Surrogate-model predictions

formula  symmetry  system  functional  remark  result
HfZrO4  Pc  C on O's site next to Ge on Zr's site, an ordered alloy  ML-predicted HSE06  shallow levels aren't counted  position of the +2/-2 level above the VBM 3.3 eV
monoclinic HfO2  P21/c  Fe_Hf-Mg_Hf complex  surrogate HSE06  shallow levels aren't counted  energy of the -3/-4 transition above the valence band top 3.9 eV
2H-MoS2  P63/mmc  Cl atom occupying a S site next to Mg substituting for Mo  ML-estimated HSE06  shallow levels aren't counted  -2/-3 level relative to the VBM 1.43 eV
4H-SiC  P63mc  Sr_Si-V_C complex  ML-predicted HSE06  shallow levels aren't counted  ε(-1/-2) − E_V 2.59 eV
germanium  -  complex of O replacing a Ge atom and an O interstitial  ML-estimated HSE06  shallow levels aren't counted  ε(+1/0) − E_V 0.16 eV
MgO  Fm-3m  single Ga atom replacing Mg next to Cl at an interstitial site  ML-predicted HSE06  shallow levels aren't counted  +2/+1 ionization level above the VBM 2.66 eV
bixbyite In2O3  Ia-3  nearest-neighbor pair of Sr replacing an In atom and substitutional Ge on the In sublattice  ML-estimated HSE06  shallow levels aren't counted  energy of the +1/0 transition above the valence band top 0.5 eV
rutile GeO2  P42/mnm  Te on the O sublattice immediately neighbouring the C interstitial  ML-predicted HSE06  shallow levels aren't counted  ε(+1/0) referenced to the valence band edge 2.88 eV
silicon  -  1NN complex of interstitial Na with a single Se atom replacing Si  ML-HSE06  shallow levels aren't counted  +1/0 charge-state transition energy above the VBM 1.06 eV
α-Al2O3  R-3c  As on Al's site next to Zr on Al's site  estimated HSE06  shallow levels aren't counted  location of ε(-1/-2) above the valence band edge 6.86 eV
crystalline InGaZnO4, with Ga and Zn ordered in rows  -  P on O's site next to Sn on In's site  surrogate HSE06  shallow levels aren't counted  +4/+2 thermodynamic level (from VBM) 1.04 eV
zinc-blende BAs  -  As vacancy paired with an extra, interstitial Cl atom  ML-estimated HSE06  shallow levels aren't counted  ε(+1/0) referenced to the valence band edge 0.3 eV